SrAg2SiSe4 (space group I222) | ML-r2SCAN+rVV10 | bulk modulus 46 GPa
SrZn<sub>2</sub>P<sub>2</sub>(10-11)/Cu<sub>2</sub>O(110) stack | ML-r2SCAN+rVV10 (remark: this method failed a lab check) | ideal work of separation 1.5 J/m^2
KSbO<sub>3</sub>/NaTa<sub>0.25</sub>Nb<sub>0.75</sub>O<sub>3</sub> (substrate: SrTiO<sub>3</sub>(001)) | an ML model of a dielectric-dependent hybrid + spin-orbit coupling (remark: this method failed a lab check) | valence band offset of KSbO<sub>3</sub> with respect to NaTa<sub>0.25</sub>Nb<sub>0.75</sub>O<sub>3</sub> -0.3 eV
glassy Al<sub>0.53</sub>Si<sub>0.33</sub>La<sub>0.09</sub>Y<sub>0.05</sub>O<sub>x</sub> | ML-r2SCAN meta-GGA (remark: a learned potential made the glass) | energy of formation -3.2 eV/atom
LiBaVF6 (space group Cc) | ML-HSE06 hybrid DFT | ion-clamped dielectric constant 2.2
Ti<sub>2</sub>SiH(312) surface (space group I4/mcm) | ML-r2SCAN meta-GGA | electron work function 4.0 eV
Pb(111) on KBr(110) (rock salt structure) | ML-r2SCAN+rVV10 (remark: this method failed a lab check) | ideal work of separation 0.3 J/m^2
Sc<sub>3</sub>Al<sub>7</sub> (space group Im-3m), neutral V<sub>Sc</sub>, Sc-rich | ML-DFT (PBEsol) | ΔE<sub>f</sub> 2.1 eV
NaBCr<sub>2</sub>O<sub>8</sub> (space group P-1), at 300 K | ML-r2SCAN meta-GGA | lattice thermal conductivity κ<sub>pure</sub> of isotopically pure material 1.4 W/(m K)
FePdF<sub>6</sub> (space group Immm) | ML-GW (G₀W₀@r2SCAN) | estimated band gap 1.8 eV
Mn<sub>2</sub>VMo<sub>3</sub>O<sub>15</sub>F<sub>3</sub>(100) surface (space group P2<sub>1</sub>/c), from the bulk band edges | ML-r2SCAN+U | ionization potential 7.9 eV
In<sub>3</sub>GaN<sub>4</sub>(010) surface (space group Pmn2<sub>1</sub>) | ML-RPBE | DFT-RPBE adsorption energy E<sub>ads</sub> of H -1.0 eV